Crystal	Symmetry	Method	Mean electron mass [electron masses]
BrCl3PdTl2	Amm2	ML-r²SCAN+rVV10	0.78
AgCs5O2Po	P-1	ML-r²SCAN+rVV10	0.66
ordered MgSn0.5Ge0.5P2	I-4	ML-r2SCAN	0.50
BrI5Rb2U	Cm	ML-r²SCAN+U	13.0
Na2Sr2(C2O4)3·2H2O	P21/c	ML-r²SCAN+U+rVV10	7.2
AlBaInS6Si	Pnna	ML-r2SCAN	0.65
AlBi3Se6	Cmc21	ML-r²SCAN+rVV10	0.39
Rb3V2GeS8	P2/m	ML-r²SCAN+U	5.4
Nb3TeAuCl6	P3m1	ML-r²SCAN+rVV10	2.73
Br6CdRbRh	P312	ML-r²SCAN+rVV10	5.7
As3Br15Fr4Li2	I4/m	ML-r²SCAN+rVV10	0.60
Ba3CoO9Ru2	Cmcm	ML-r²SCAN+U	10.9